At the ML model of a learned potential level, amorphous Ge20Ga4S76 shows a ρ<sub>mass</sub> of 2.35 g/cc.
At the ML model of a learned potential level, amorphous Si<sub>0.5</sub>Y<sub>0.28</sub>Ta<sub>0.22</sub>O<sub>1.97</sub> shows a ρ<sub>mass</sub> of 4.34 g/cc.
According to an ML model of a learned potential, amorphous Al<sub>0.64</sub>Si<sub>0.3</sub>Y<sub>0.06</sub>O<sub>1.65</sub> has a ρ<sub>mass</sub> of 2.84 g/cc.
According to an ML model of a learned potential, amorphous SiScInO<sub>x</sub>N<sub>y</sub> (Si:Sc:In = 59:23:18, O:N = 67:33) has a ρ<sub>mass</sub> of 3.39 g/cc.
According to an ML model of a learned potential, amorphous I<sub>16</sub>S<sub>24</sub>Se<sub>39</sub>Si<sub>21</sub> has a ρ<sub>mass</sub> of 3.19 g/cc.
According to an ML model of a learned potential, amorphous Al<sub>0.68</sub>Mg<sub>0.25</sub>Ti<sub>0.07</sub>O<sub>1.41</sub> has a ρ<sub>mass</sub> of 2.95 g/cc.
At the ML model of a learned potential level, amorphous Ge<sub>9</sub>Sb<sub>6</sub>Se<sub>9</sub>Te<sub>76</sub> shows a ρ<sub>mass</sub> of 5.55 g/cc.
According to an ML model of a learned potential, amorphous S<sub>21</sub>Sb<sub>44</sub>Se<sub>16</sub>Te<sub>19</sub> has a ρ<sub>mass</sub> of 5.20 g/cc.
According to an ML model of a learned potential, amorphous Al<sub>0.51</sub>Y<sub>0.3</sub>Si<sub>0.13</sub>Mg<sub>0.06</sub>O<sub>1.535</sub> has a ρ<sub>mass</sub> of 3.62 g/cc.
At the ML model of a learned potential level, amorphous Ga<sub>11</sub>Sb<sub>37</sub>Se<sub>52</sub> shows a ρ<sub>mass</sub> of 5.25 g/cc.
According to an ML model of a learned potential, amorphous As<sub>27</sub>S<sub>53</sub>Se<sub>4</sub>Te<sub>16</sub> has a ρ<sub>mass</sub> of 3.52 g/cc.
According to an ML model of a learned potential, amorphous SiSrO<sub>x</sub>N<sub>y</sub> (Si:Sr = 66:34, O:N = 94:6) has a ρ<sub>mass</sub> of 3.16 g/cc.
According to an ML model of a learned potential, amorphous SiSrMgO<sub>x</sub>N<sub>y</sub> (Si:Sr:Mg = 63:27:10, O:N = 91:9) has a ρ<sub>mass</sub> of 3.09 g/cc.
At the ML model of a learned potential level, amorphous Sb oxynitride with 28% N shows a ρ<sub>mass</sub> of 5.08 g/cc.
According to an ML model of a learned potential, amorphous SiTaO<sub>x</sub>N<sub>y</sub> (Si:Ta = 52:48, O:N = 65:35) has a ρ<sub>mass</sub> of 5.18 g/cc.
According to an ML model of a learned potential, amorphous As<sub>42</sub>Se<sub>41</sub>Si<sub>10</sub>Te<sub>7</sub> has a ρ<sub>mass</sub> of 4.06 g/cc.
At the ML model of a learned potential level, amorphous SiAlTiYO<sub>x</sub>N<sub>y</sub> (Si:Al:Ti:Y = 55:37:5:3, O:N = 72:28) shows a ρ<sub>mass</sub> of 2.82 g/cc.
According to an ML model of a learned potential, amorphous Ge<sub>55</sub>Sb<sub>13</sub>Se<sub>32</sub> has a ρ<sub>mass</sub> of 4.93 g/cc.
At the ML model of a learned potential level, amorphous As76La24 oxynitride with 22% N shows a ρ<sub>mass</sub> of 4.69 g/cc.
At the ML model of a learned potential level, amorphous Si78La18Ti4 oxide shows a ρ<sub>mass</sub> of 2.95 g/cc.
At the ML model of a learned potential level, amorphous Sb37Te6Se47S10 shows a ρ<sub>mass</sub> of 5.06 g/cc.
According to an ML model of a learned potential, amorphous Si78Mg22 oxynitride with 33% N has a ρ<sub>mass</sub> of 2.65 g/cc.
According to an ML model of a learned potential, amorphous As<sub>10</sub>Ga<sub>6</sub>Ge<sub>17</sub>S<sub>57</sub>Se<sub>10</sub> has a ρ<sub>mass</sub> of 2.91 g/cc.
According to an ML model of a learned potential, amorphous As<sub>52</sub>Sb<sub>15</sub>Se<sub>33</sub> has a ρ<sub>mass</sub> of 4.74 g/cc.